Surrogate-model predictions

formula  symmetry  system  functional  result
α-Al2O3  R-3c  B on Al's site next to Zn on Al's site  ML-predicted HSE06 hybrid DFT  association energy for EF at midgap (positive means attraction) 0.21 eV
4H-CSi  P63mc, hexagonal  (Ge_C–P_Si) defect complex  ML-HSE06 hybrid DFT  association energy for EF at the CBM (positive means attraction) 0.46 eV
monoclinic HfO2  -  (N_O–P_Hf) defect complex  ML-estimated HSE06 hybrid DFT  association energy for (N_O–P_Hf)^4- from N_O^- + P_Hf^3- (positive means attraction) -0.5 eV